Values estimated by a neural network for possibly hypothetical materials.

Calculations on ThVO₃Sb (C2/m, No. 12) with ML-HSE06 hybrid DFT yield an estimated E_gap of 0.06 eV.
Calculations on Rh2Sn on c-BN(110) with ML-r2SCAN meta-GGA yield an interface energy of 3.71 J m-2.